Estimated by a model fitted to DFT

P-3m1 Sm2O2S(0001) on P42/mnm SnO2(100); ML-predicted r²SCAN+rVV10; work of separation: 1.43 J/m²
C2/m Gd3BiO3(100) on Pnma PbBi2S4(001); ML-predicted r²SCAN+rVV10; work of separation: 1.19 J/m²
rhombohedral CaSnF6(01-12) covered by tetragonal MgSiAs2(100); ML-predicted r²SCAN+rVV10; work of separation: 0.78 J/m²
tetragonal Ag2BaGeS4(001) covered by tetragonal SnO2(100); ML-predicted r²SCAN+rVV10; work of separation: 0.79 J/m²
R-3m Sb2Te3(0001) on Cmc21 Ag5SbS4(010); ML-predicted r²SCAN+rVV10; work of separation: 0.27 J/m²
cubic Ti3AlC(110) covered by cubic YAg(100); ML-predicted r²SCAN+rVV10; work of separation: 3.25 J/m²
tetragonal NbGa3(101) covered by cubic Rh2P(100); ML-predicted r²SCAN+rVV10; work of separation: 4.32 J/m²
Ca(001) on Al2SiO5(001); ML-predicted r²SCAN+rVV10 (remark: this method failed a lab check: a work of adhesion's change between two substrates); work of separation: 1.76 J/m²
monoclinic SrBiO3(010) covered by cubic Ag3PO4(110); ML-predicted r²SCAN+rVV10; work of separation: 1.05 J/m²
orthorhombic YGe3(010) covered by cubic Pb(100); ML-predicted r²SCAN+rVV10; work of separation: 1.49 J/m²
tetragonal AgTaF6(001) covered by orthorhombic TiSi(210); ML-predicted r²SCAN+rVV10 (remark: this method failed a lab check: work of separation); work of separation: 1.1 J/m²
orthorhombic MgGeN2(100) covered by TiO2(101) [I4_1/amd]; ML-predicted r²SCAN+rVV10; work of separation: 1.89 J/m²
cubic Co2FeAl(111) covered by cubic HfMo2(111); ML-predicted r²SCAN+rVV10; work of separation: 4.97 J/m²
cubic TaIr3(111) covered by cubic Rh(100); ML-predicted r²SCAN+rVV10; work of separation: 5.33 J/m²
Pb(001) on NbSi2(0001); ML-predicted r²SCAN+rVV10 (remark: this method has passed no lab check, and failed one on pairs that react); work of separation: 1.59 J/m²
cubic BaF2(110) covered by orthorhombic CaCl2(110); ML-predicted r²SCAN+rVV10; work of separation: 0.43 J/m²